compound, space group, functional, formation energy [eV atom⁻¹]
cubic Li2AuGe, "F-43m, No. 216", ML-r2SCAN+rVV10, -0.5
triclinic La3Mg8Al13Cr4Pd2, "P1, No. 1", ML-r2SCAN, -0.3